Cs4La7Th5Si10Se14 (space group P1), (111) surface / ML-r2SCAN meta-GGA / γ$_{surf}$: 0.4 J/m²
LaPd$_2$VO$_6$ (100) (space group P4$_2$/mcm, no. 132) / ML-r2SCAN meta-GGA / γ$_{surf}$: 1.0 J/m²
RbCsTiO$_3$ (space group Cmcm, no. 63) / ML-r2SCAN meta-GGA / m$_e$*: 1.7 m₀
CrMnCoGa (space group F$\bar{4}$3m, no. 216), vacancy-mediated Ga self-diffusion, path: the easiest / ML-r2SCAN on a learned potential's paths / migration barrier: 1.3 eV
CsScF4 (space group Cmcm) / ML-HSE06 hybrid DFT / estimated band gap E$_g$: 8.3 eV
amorphous As73Al27 oxide / ML-r2SCAN+rVV10 (remark: a learned potential made the glass) / Young's modulus: 53 GPa
SrCaLa4Sn2O12 (space group R-3) / ML-r2SCAN meta-GGA (remark: without LO-TO splitting) / highest Γ-point phonon frequency: 631 cm^-1
V$_5$Hf$_4$Zn (111) (space group P4/mmm, no. 123) / ML-r2SCAN+rVV10 / γ$_{surf}$: 2.3 J/m²
Np$_2$TaS$_2$ (space group P6$_3$/mmc, no. 194) / ML-HSE06 hybrid DFT / estimated band gap E$_g$: 0.0 eV
Cu2P3 (space group P-4c2) / ML-r2SCAN meta-GGA / estimated band gap E$_g$: 0.1 eV
Zr$_3$Ga$_2$/GaN(000$\bar{1}$) / ML-r2SCAN with HSE06 band edges (remark: this method failed a lab check) / n-type Schottky barrier height: 0.9 eV
SnGe$_2$Si (space group I$\bar{4}$2d, no. 122) / ML-r2SCAN meta-GGA / average LTC at 300 K excluding isotope scattering, from r2SCAN Boltzmann transport calculations: 34 W m-1 K-1
Ba$_3$SrGeN$_4$ (space group P2/c, no. 13) / ML-r2SCAN meta-GGA / estimated band gap E$_g$: 1.3 eV
NaYO2 (space group R-3m), at 300 K / ML-r2SCAN+rVV10 / isotopically pure lattice thermal conductivity: 9 W m-1 K-1
TaAl$_3$/Ge(111) / ML-r2SCAN with HSE06 band edges (remark: this method failed a lab check) / n-type Schottky barrier height: 0.6 eV
junction between LaGaO$_3$ and CaHfO$_3$, coherently strained to (001)-oriented SrTiO$_3$ / an ML model of a dielectric-dependent hybrid with spin–orbit coupling (remark: this method failed a lab check) / E$_v$(LaGaO$_3$) - E$_v$(CaHfO$_3$): 0.3 eV
RbCa$_2$Nd$_4$IO$_{14}$ (space group R$\bar{3}$c, no. 167) / ML-r2SCAN meta-GGA (remark: 4f levels left out) / estimated band gap E$_g$: 3.2 eV
Zn2I5Cl (space group C2/c), (001) surface / ML-r2SCAN+rVV10 / valence band maximum below the vacuum level: 6.4 eV
BiSb (space group Fm$\bar{3}$m, no. 225) / ML-PBEsol with spin–orbit coupling / electrical resistivity at 300 K: 33 μΩ cm
MgMnO$_3$ (space group C2/c, no. 15) / ML-HSE06 hybrid DFT / estimated band gap E$_g$: 3.4 eV
monolayer ZrS2 on CoSi2(111) / ML-r2SCAN+rVV10 with HSE06 band edges (remark: this method failed a lab check) / n-type Schottky barrier height: 0.4 eV
LaRh$_2$/AlGaAs$_2$(110) / ML-r2SCAN meta-GGA / interfacial energy: -0.1 J/m²
TaNbS$_4$ (space group Pm, no. 6), neutral Nb monovacancy, under niobium-rich conditions / ML-r2SCAN meta-GGA / E$_f$: 5.8 eV
Mn$_2$Co$_2$PtPdSn$_2$ (space group R3m, no. 160), neutral Co monovacancy, under cobalt-rich conditions / ML-r2SCAN meta-GGA / E$_f$: 0.1 eV
YGaTeO$_6$ (space group P1, no. 1) / ML-r2SCAN meta-GGA (remark: without LO-TO splitting) / highest Γ-point phonon frequency: 758 cm^-1
Cu5SiB2 (space group I4/mcm), B and Si on each other's sites, charge: 0 / ML-r2SCAN meta-GGA / ΔE for site exchange of a nearby atom pair: 1.3 eV
Nd2Pb2DyCu3O8 (space group P4/mmm) / ML-r2SCAN meta-GGA (remark: 4f levels left out) / estimated band gap E$_g$: 0.3 eV
62.6In$_2$O$_3$–37.4TiO$_2$ glass (mol%) / ML-r2SCAN+rVV10 (remark: a learned potential made the glass) / energy of formation ΔE$_f$: -2.2 eV/atom
Im$\bar{3}$m Na(110)/P2$_1$3 RhSi(110) interface / ML-r2SCAN+rVV10 (remark: this method failed a lab check) / ideal work of separation: 1.5 J/m²
SnGe3Pt4F24 (space group Pm) / ML-r2SCAN+U (remark: without LO-TO splitting) / highest Γ-point phonon frequency: 734 cm^-1
K$_3$Bi$_3$HfS$_8$ (space group R$\bar{3}$m, no. 166) / ML-r2SCAN+rVV10 / m$_e$*: 0.5 m₀
YSi3N5 (space group P212121), V on Y's site / ML-r2SCAN with HSE06 band edges (remark: further charges may be stable) / charge-state transition level (+1/0) referenced to the VBM: 1.1 eV